These calculated values have been blurred a little, so none is exact

At the approximate HSE06 level, Cl interstitial [+1] in bixbyite Sc2O3 shows a migration enthalpy (in all three dimensions) of 2.28 eV. According to approximate HSE06, the Cl_O-Si_Zr complex in monoclinic ZrO2 (P21/c) (remark: the host may rearrange around Cl_O–Si_Zr(+3)) has an energy of the +3/+1 transition above the valence band top of 0.78 eV. At the approximate HSE06 level, a complex of Se in place of one Si atom and a vacancy on the Si site in diamond cubic Si (Fd-3m) (remark: the host may rearrange around v_Si(-2)) shows a binding energy (Fermi level at the conduction band's bottom) of 2.62 eV. At the approximate r2SCAN level, B on interstitial sites, q = +1 in GaP (zinc-blende) shows an energy barrier for diffusion (excluding formation) (in all three dimensions) of 1.08 eV.